{"compound": "TbTe", "space_group": "Fm-3m", "method": "ML-LDA", "remark": "4f levels left out", "estimated energy band gap [eV]": 0.0}